A machine-learned model estimated all of the following values to approximate the stated functional; they are not calculations or measurements. Some random noise has been added.

Estimated HSE06 neutral-pair binding energy (positive when the pair is more stable than its separate neutral parts) for a single Ta atom replacing Ti paired with interstitial Nb at nearest-neighbour distance in TiO2 (P42/mnm): -0.3 eV.
Result for Cu(111) bonded to MoO2(-101) (tugarinovite structure) with 4.9 Al atoms per square nanometre in between (remark: this method has passed no lab check, and failed one on pairs that react), estimated r2SCAN+rVV10 level, relaxed work of separation (impurity left on the energetically preferred surface): about 2.0 J/m2.
System: C occupying one Ge site at the plane of contact between WSi2 and Ge(110) (remark: an idealized interface); functional: estimated r2SCAN; segregation energy per dopant atom: about -0.8 eV.
Estimated HSE06 | the C_i defect with one Cl atom in an interstitial position as its nearest neighbour in SnO | pairing energy (isolated neutral defects minus neutral pair, positive if bound) | about 0.6 eV
Turning to the defect in germanium made by adding W at an interstitial site to a vacancy whose nearest neighbours include four Sn (remark: all defects neutral), the estimated HSE06 interstitial-to-cluster binding energy amounts to about 1.9 eV.
In this work, the solute segregation energy (energy with the dopant at its preferred interface site less that with it in the semiconductor) for Cl at an interstitial site where LaPd3 meets SiGe(001) (remark: an idealized interface) at the estimated r2SCAN level is -3.9 eV.
